Within ML-DFT (r2SCAN), the (010) surface of orthorhombic Al$_{2}$GeSe (Amm2) is found to have an E$_{vac}$ − E$_{VBM}$ of 5.06 eV.

The (11$\bar{2}$0) surface of rhombohedral K$_{8}$SrPbF$_{12}$ (R$\bar{3}$c) (from the bulk band edges) was studied in ML-hybrid DFT (HSE06), where its E$_{vac}$ − E$_{VBM}$ equals 5.87 eV.

Within ML-DFT (r2SCAN), tetragonal AsH$_{4}$KI$_{2}$ (I4$_{1}$/amd) is found to have a m$_{h}$ of 1.66 m_e.

the Cd$_{0.625}$Zn$_{0.375}$Se–Ga$_{0.4375}$Al$_{0.5625}$Sb heterointerface grown on Ge(110) was studied in ML-HSE06 with spin–orbit coupling (remark: this method failed a lab check), where its valence band offset E$_{v}$(Zn$_{0.375}$Cd$_{0.625}$Se) − E$_{v}$(Al$_{0.5625}$Ga$_{0.4375}$Sb) equals -1.63 eV.

a film of Ga(010) on YF$_{3}$(001) (β-YF3 structure) was studied in ML-r2SCAN+rVV10 with HSE06 band edges, where its Φ$_{Bn}$ equals 4.17 eV.

tetragonal AgGaSn (P4/nmm) was studied in ML-DFT (r2SCAN), where its estimated energy band gap equals 0.00 eV.

Within ML-r2SCAN with HSE06 band edges, a germanium antisite on the nitrogen site (Ge$_{\mathrm{N}}$) in α-germanium nitride (remark: further charges may be stable) is found to have an acceptor ionization energy (0/-) of 2.67 eV.

a-Al–Ba–Hf–O–N (17.5 at.% Al, 17.1 at.% Ba, 11.5 at.% Hf, 28.5 at.% O and 25.3 at.% N) was studied in ML-r2SCAN+rVV10 (remark: a learned potential made the glass), where its mass per unit volume equals 5.70 g cm⁻³.